# Properties predicted by machine learning for known or invented materials

Calculations on Ac₃O₄Cl [P4/mmm] with ML-r2SCAN meta-GGA yield a hole mass of 2.07 m_e.
With ML-r2SCAN+rVV10, we obtain for C6H18Cl2MnN18O4 [P3] a hole mass of 28.9 m_e.
Calculations on AgNaF₆ [P1̄] with ML-r2SCAN meta-GGA yield a hole mass of 6.3 m_e.
With ML-r2SCAN+rVV10, we obtain for K5Rb3Na2Cu2P4 [P3m1] a hole mass of 3.3 m_e.
Calculations on Ag₃Pd₂Pb₄Br₁₅ [Cc] with ML-r2SCAN+rVV10, averaged at 300 K yield a mean hole mass of 3.5 mₑ.
Calculations on InCrF₃ [P1̄] with ML-r2SCAN+U yield a hole mass of 1.09 m_e.
Calculations on Ag2HgSnSe2S2 [C2] with ML-r2SCAN+rVV10 yield a hole mass of 0.82 m_e.
With ML-r2SCAN+rVV10, we obtain for Al₃SbTe₂Se [Cm] a hole mass of 0.57 m_e.